Estimates for ideal, clean interfaces

ML-estimated r2SCAN+rVV10 gives a film of YH2(111) on Cs(110) a work of separation of 0.36 J/m².

ML-estimated r2SCAN+rVV10 predicts that a film of ZnGeAs2(100) on Cu3NbSe4(100) has a work of separation of 0.62 J/m².

ML-estimated r2SCAN+rVV10 gives Pm-3m YZn(100) on P4/nmm CuMnAs(001) a work of separation of 3.15 J/m².

ML-estimated r2SCAN+rVV10 predicts that a film of Hf2Si(101) on AlB2-type YSi2(10-11) has a work of separation of 2.86 J/m².

ML-estimated r2SCAN+rVV10 gives a film of PbSe(110) on HfPdSn(100) a work of separation of 1.41 J/m².

ML-estimated r2SCAN+rVV10 gives Pnma Co2Si(100) on P42/mnm SnO2(100) (remark: this method failed a lab check: work of separation) a work of separation of 2 J/m².

ML-estimated r2SCAN+rVV10 predicts that Pnma Pd3B(001) on I4/mmm TiGa3(112) has a work of separation of 2.94 J/m².

ML-estimated r2SCAN+rVV10 gives a film of LaPb3(100) on Sr3SiO(010) (remark: this method failed a lab check: work of separation) a work of separation of 1.18 J/m².

ML-estimated r2SCAN+rVV10 predicts that Cu3Au(111) on top of O-terminated PdCoO2(0001) (remark: this method has passed no lab check, and failed one on pairs that react) has a work of separation of 2.51 J/m².

ML-estimated r2SCAN+rVV10 gives P-4m2 HgCdTe2(100) [zincblende (110)] on P-4m2 AlInP2(112) [zincblende (110)] a work of separation of 0.63 J/m².

ML-estimated r2SCAN+rVV10 gives Pnma Ni2Ge(101) on Cmcm YSi(010) a work of separation of 2.88 J/m².

ML-estimated r2SCAN+rVV10 predicts that a film of PrPt2(111) on AuSn4(110) has a work of separation of 2.48 J/m².

ML-estimated r2SCAN+rVV10 gives a film of ThTe(110) on CoSi2(110) a work of separation of 2.77 J/m².

ML-estimated r2SCAN+rVV10 gives a film of Pt3Ge(211) on Mg2Sn(111) (remark: this method failed a lab check: work of separation) a work of separation of 2.31 J/m².

ML-estimated r2SCAN+rVV10 gives a film of LaPb3(110) on Si2N2O(110) (remark: this method failed a lab check: work of separation) a work of separation of 1.73 J/m².

ML-estimated r2SCAN+rVV10 gives a film of WSi2(101) on MoP2(010) a work of separation of 2.03 J/m².

ML-estimated r2SCAN+rVV10 gives a film of ZrRu(100) on WS2(0001) (remark: this method failed a lab check: work of separation) a work of separation of 1.9 J/m².

ML-estimated r2SCAN+rVV10 predicts that a film of Ac(100) on SrS2(112) (remark: this method failed a lab check: work of separation) has a work of separation of 2.8 J/m².

ML-estimated r2SCAN+rVV10 predicts that a film of Cu(111) on ThTe(111) has a work of separation of 2.42 J/m².

ML-estimated r2SCAN+rVV10 predicts that Hf(0001) on VC(110) (rock salt structure) (remark: this method has passed no lab check, and failed one on pairs that react) has a work of separation of 5.9 J/m².

ML-estimated r2SCAN+rVV10 predicts that a film of LiPd(0001) on Ge2As2Te5(0001) (remark: this method failed a lab check: work of separation) has a work of separation of 2.15 J/m².

ML-estimated r2SCAN+rVV10 gives a film of Sm2O2S(01-11) on CuSbS2(100) a work of separation of 0.72 J/m².

ML-estimated r2SCAN+rVV10 gives a film of PdTe2(0001) on Nb2GaC(0001) a work of separation of 2.88 J/m².

ML-estimated r2SCAN+rVV10 predicts that Pm-3m Ni3Ge(110) on P6/mmm YGa2(10-11) has a work of separation of 3.39 J/m².

ML-estimated r2SCAN+rVV10 predicts that a film of Ge2Sb2Te5(0001) on SnO2(110) has a work of separation of 0.42 J/m².

ML-estimated r2SCAN+rVV10 gives a film of CuS(0001) on CuAlS2(101) (remark: this method failed a lab check: work of separation) a work of separation of 0.7 J/m².

ML-estimated r2SCAN+rVV10 gives P4/nmm LiOH(001) on P42/nmc ZrO2(001) a work of separation of 0.74 J/m².

ML-estimated r2SCAN+rVV10 predicts that P4/nmm AgLaOS(102) on I-42d CdSnAs2(100) has a work of separation of 0.59 J/m².

ML-estimated r2SCAN+rVV10 gives a film of BaAg2(011) on KMnF3(111) (remark: this method failed a lab check: work of separation) a work of separation of 0.98 J/m².

ML-estimated r2SCAN+rVV10 predicts that a film of PdTe2(0001) on LaNbO4(110) (remark: this method failed a lab check: work of separation) has a work of separation of 0.46 J/m².

ML-estimated r2SCAN+rVV10 gives Li(110) on top of Y2Si2O7(111) (remark: this method failed a lab check: a work of adhesion's change between two substrates) a work of separation of 1.28 J/m².

ML-estimated r2SCAN+rVV10 gives a film of Ge2As2Te5(0001) on Ba2ZrO4(001) a work of separation of 0.36 J/m².